Estimates, from a fitted model

# ML-estimated band gap [eV]; ML-estimated Young's modulus [GPa]; ML-estimated atomic volume [Å³]
cesium manganese indium oxide CsMnIn3O7 2.0 125 14.1
lead magnesium tantalum oxide PbMg0.19Ta0.81O3 3.8 139 13.6
AgP0.2As0.8S3 2.0 25.6 22
ZnCr2P4Se4S10 1.5 35.1 23
AgAlP2S6 2.8 44.7 21
GeO0.5Te1.5 1.0 30.0 29
MnAl2Se2S2 3.4 55 23
RbCdP2.82V0.18O6 3.0 54 15.5
Nd4Mg2As2Ir2O9 2.1 166 13.8
RbPSe1.5S4.5 2.6 19.1 27
PtTe2Br6 1.5 22.5 31
cubic barium calcium selenide Ba0.05Ca0.95Se (Fm-3m) 4.0 81 27
BaLa6Pt2Se14 1.2 72 26
Eu2Cd4CoAsP4 0.8 86 22
GeB11H15C4Br6 4.1 18.2 13.3
europium bismuth iron oxide EuBiFe2O6 1.9 166 12.1
nickel niobium oxide Ni0.9Nb0.1O 3.3 214 9.6
Sn2SbS1.67Se0.33I3 1.6 24.8 33
zinc magnesium gallium oxide Zn0.38Mg0.62Ga2O4 4.9 227 10.3
HgPtI 1.3 48.9 27
CaAl2S3.95O0.05 4.7 66 22
BaMnSe2O6 3.8 53 15.9
BaTa2P2O11 4.0 131 14.3
potassium iron cadmium selenide KFe5Cd4Se12 0.78 36.5 25